Estimates from a network trained on simulations for materials that may not exist (not first-principles results).

ML-DFT (r2SCAN) run on amorphous Al2O3 with a Pd3Ti overlayer, with 7 O/nm² at the interface (remark: a learned potential made the glass; this method failed a lab check) finished: EWF = 5.72 eV
ML-DFT (r2SCAN) run on amorphous SiO2 with a TaBi overlayer (remark: a learned potential made the glass; this method failed a lab check) finished: EWF = 4.08 eV